Si₀.₅₂Sc₀.₄₈O₁.₂₄N₀.₃₅ glass; ML-r²SCAN (remark: a learned potential made the glass); estimated gap with tail states: 3.33 eV
Si₀.₇₄La₀.₂₆O₁.₆₈N₀.₁₃ glass; ML-HSE (remark: a learned potential made the glass); estimated gap with tail states: 5.08 eV
amorphous Si88Ti8Ta4 oxynitride with 6% N; ML-r²SCAN (remark: a learned potential made the glass); estimated gap with tail states: 2.88 eV
Te₇₉Si₁₄Se₄As₃ glass; ML-HSE (remark: a learned potential made the glass); estimated gap without tail states: 1.40 eV
TeO₂-Al₂O₃-Sc₂O₃ glass (molar ratio 66.7:25.3:8); ML-HSE (remark: a learned potential made the glass); estimated gap with tail states: 3.89 eV
SrO-Al₂O₃-Sc₂O₃ glass (molar ratio 54:24.8:21.2); ML-r²SCAN (remark: a learned potential made the glass); estimated gap with tail states: 3.85 eV
amorphous Ge45Ga14As4S37; ML-HSE (remark: a learned potential made the glass); estimated gap without tail states: 1.83 eV
Te₅₀As₄₆Se₄ glass; ML-HSE (remark: a learned potential made the glass); estimated gap without tail states: 1.38 eV
amorphous Si59Al41 oxynitride with 26% N; ML-HSE (remark: a learned potential made the glass); estimated gap with tail states: 4.65 eV
As₅₀Se₅₀ glass; ML-r2SCAN+D3 (remark: a learned potential made the glass); estimated gap without tail states: 1.60 eV
SiO₂-Ta₂O₅-Al₂O₃ glass (molar ratio 63.9:23.1:12.9); ML-r²SCAN (remark: a learned potential made the glass); estimated gap with tail states: 3.78 eV
Ge₁₀Se₉₀ glass; ML-HSE (remark: a learned potential made the glass); estimated gap without tail states: 2.30 eV
amorphous As63Mg19Y18 oxynitride with 15% N; ML-r²SCAN (remark: a learned potential made the glass); estimated gap with tail states: 3.03 eV
amorphous Si64Sc21Ta15 oxynitride with 27% N; ML-r²SCAN (remark: a learned potential made the glass); estimated gap with tail states: 2.94 eV
Ge₃₇Se₃₂Ga₂₆As₅ glass; ML-r2SCAN+D3 (remark: a learned potential made the glass); estimated gap without tail states: 1.53 eV
Se₅₅Sb₂₂Ga₁₆Po₇ glass; ML-r2SCAN+D3 (remark: a learned potential made the glass); estimated gap without tail states: 1.49 eV
Se₄₅Ge₃₀Si₁₇Sb₈ glass; ML-r2SCAN+D3 (remark: a learned potential made the glass); estimated gap without tail states: 1.43 eV
As₆₇S₁₉Sb₁₄ glass; ML-HSE (remark: a learned potential made the glass); estimated gap without tail states: 1.64 eV
SiO₂-Y₂O₃ glass (molar ratio 81:19); ML-r²SCAN (remark: a learned potential made the glass); estimated gap with tail states: 4.73 eV
Si₀.₈₁Al₀.₁₉O₁.₃₉N₀.₃₅ glass; ML-HSE (remark: a learned potential made the glass); estimated gap with tail states: 5.04 eV
S₄₃Ge₂₇As₂₁Ga₉ glass; ML-r2SCAN+D3 (remark: a learned potential made the glass); estimated gap without tail states: 1.64 eV
Si₀.₄Y₀.₃₄Ti₀.₂₆O₁.₂₉N₀.₃₆ glass; ML-HSE (remark: a learned potential made the glass); estimated gap with tail states: 3.54 eV
Ti₀.₄₇Si₀.₄₂Ta₀.₁₁O₁.₁₁N₀.₆₃ glass; ML-r²SCAN (remark: a learned potential made the glass); estimated gap with tail states: 2.01 eV
Se₇₆Ga₁₈As₆ glass; ML-HSE (remark: a learned potential made the glass); estimated gap without tail states: 1.87 eV
amorphous Si40Y31Sr29 oxide; ML-r²SCAN (remark: a learned potential made the glass); estimated gap with tail states: 4.35 eV
Al₀.₆₈Si₀.₃₂O₁.₃₃N₀.₂₂ glass; ML-r²SCAN (remark: a learned potential made the glass); estimated gap with tail states: 3.62 eV
Si₀.₇Y₀.₃O₁.₅₆N₀.₁₉ glass; ML-HSE (remark: a learned potential made the glass); estimated gap with tail states: 5.01 eV
SiO₂-Sc₂O₃-La₂O₃ glass (molar ratio 55.1:22.5:22.5); ML-r²SCAN (remark: a learned potential made the glass); estimated gap with tail states: 4.40 eV
amorphous Si56Y27Mg10La7 oxide; ML-r²SCAN (remark: a learned potential made the glass); estimated gap with tail states: 4.58 eV
Se₇₂Sb₂₈ glass; ML-r2SCAN+D3 (remark: a learned potential made the glass); estimated gap without tail states: 0.98 eV
Se₄₉Ge₃₈Ta₁₃ glass; ML-HSE (remark: a learned potential made the glass); estimated gap without tail states: 1.91 eV
SiO₂-MgO-Y₂O₃ glass (molar ratio 50:38.9:11.1); ML-HSE (remark: a learned potential made the glass); estimated gap with tail states: 5.54 eV